Estimates for ideal, clean interfaces

## Ca (111) deposited on rhombohedral MoS2 (0001)
ML-predicted r²SCAN+rVV10 results
remark: this method failed a lab check: work of separation
ideal work of separation: 1.4 J/m^2

## I-4 Ni3P(100) on Fm-3m ErSb(100)
ML-predicted r²SCAN+rVV10 results
ideal work of separation: 2.37 J/m^2

## Cu2SnTe3 (010) deposited on Cu (111)
ML-predicted r²SCAN+rVV10 results
ideal work of separation: 1.35 J/m^2

## TiAl3 (112) deposited on SnWO4 (010)
ML-predicted r²SCAN+rVV10 results
remark: this method failed a lab check: work of separation
ideal work of separation: 0.91 J/m^2